antimony selenide (100) covered by lithium(100) / ML-r2SCAN+rVV10 (remark: this method failed a lab check) / interface separation energy 1.95 J m⁻²
Na₃OCl(100) covered by Ca₃BiN(100), lattice match 2 / ML-r2SCAN+rVV10 (remark: this method failed a lab check) / interface separation energy 1.15 J m⁻²